Estimated by a model fitted to DFT

Calculations on P on Si's site next to interstitial Na in diamond cubic Si [Fd-3m] with ML-HSE yield a complex binding energy for (P_Si-Na_i)²⁺ from P_Si⁺ + Na_i⁺ (positive = bound) of -0.54 eV. Calculations on a pair made of substitutional B on the Hf site and an O self-interstitial in o-hafnium dioxide [Pca2_1] with ML-estimated HSE yield a complex binding energy for (B_Hf-O_i)⁺ from B_Hf⁰ + O_i⁺ (positive = bound) of 2 eV.